Estimated by a model fitted to DFT

When P6/mmm MgB2(10-10) on P-3m1 Li2CeP2(0001) is calculated with estimated r2SCAN+rVV10 (remark: this method failed a lab check: work of separation), the interfacial work of separation is 2 J m-2.

We ran estimated r2SCAN+rVV10 on P63/mmc Ti2AlC(0001) on P213 RuSi(110) (remark: this method failed a lab check: work of separation) and found that its interfacial work of separation is 4.5 J m-2.

When Cmcm CaAg(001) on I4/mcm TiSb2(110) is calculated with estimated r2SCAN+rVV10, the interfacial work of separation is 1.6 J m-2.

When P-3m1 HfTe2(0001) on Im-3m Fe(100) is calculated with estimated r2SCAN+rVV10, the interfacial work of separation is 1 J m-2.

When P6_3/mmc ScTe(10-10) on P-62m CaAgP(10-10) is calculated with estimated r2SCAN+rVV10 (remark: this method failed a lab check: work of separation), the interfacial work of separation is 1.3 J m-2.

When Fm-3m PaN(100) on Fm-3m NaCl(110) is calculated with estimated r2SCAN+rVV10 (remark: this method failed a lab check: work of separation), the interfacial work of separation is 0.6 J m-2.

We ran estimated r2SCAN+rVV10 on P4/mbm Hf3Si2(111) on P6_322 Ni3N(0001) and found that its interfacial work of separation is 4.6 J m-2.

When P-3m1 NiTe2(0001) on I4/m Ti4O5(101) is calculated with estimated r2SCAN+rVV10, the interfacial work of separation is 2.3 J m-2.

We ran estimated r2SCAN+rVV10 on I4/mcm Ta2Si(211) on P6_3/mmc C(0001) and found that its interfacial work of separation is 0.5 J m-2.

When C2/m Pt3Si(11-1) on Pnnm CuSe2(010) is calculated with estimated r2SCAN+rVV10, the interfacial work of separation is 1.6 J m-2.

When the CuPd(110)/Nb2C(0001) interface is calculated with estimated r2SCAN+rVV10 (remark: this method has passed no lab check, and failed one on pairs that react), the interfacial work of separation is 4.7 J m-2.

We ran estimated r2SCAN+rVV10 on R3m GeTe(11-20) on P4_2/nmc HfO2(100) and found that its interfacial work of separation is 0.7 J m-2.

When R-3m BaTiF6(11-20) on Fm-3m SrS(100) is calculated with estimated r2SCAN+rVV10, the interfacial work of separation is 0.4 J m-2.

When Fm-3m Ag(111) on P6_3/mmc Mg(10-11) is calculated with estimated r2SCAN+rVV10, the interfacial work of separation is 1.9 J m-2.

We ran estimated r2SCAN+rVV10 on Pm-3m LaPb3(110) on F-43m ScNiSb(110) (remark: this method failed a lab check: work of separation) and found that its interfacial work of separation is 1.4 J m-2.

When P6_3mc InN(0001)A on Fm-3m Rb2PtCl6(111) is calculated with estimated r2SCAN+rVV10, the interfacial work of separation is 0.9 J m-2.